Estimates, from a fitted model

For each compound: ML-estimated melting temperature [K]; ML-estimated thermal conductivity λ [W/(m K)]; ML-estimated Young's modulus [GPa]
Br8 Cs2 Fe1 Se1, 627 0.55 15
Nb2B3, 3202 83 520
O5 Rb2, 618 0.95 19
Al17 La2, 1280 34.0 110
Sr0.7Mg0.3Cl2, 1003 1.11 36
Hf1 Na1 Se2, 1642 7.5 77
H9 Sm5, 1541 30.3 120
Tb3YbP4, 2457 3.19 130
Br3 Hg1 K1, 570 0.360 20
Mg4 S7 Sr2, 1660 2.46 90
Rb3HfMgF9, 1200 1.47 71
Ba5 Te3, 1619 1.75 38
Li2 Mn1 S4 Sn1, 1149 3.28 43
Cl5 K2 Pr1, 918 0.90 28
Mn26Ru8Ga9, 1423 9.1 190
Mo1 Ti6, 1620 13.7 110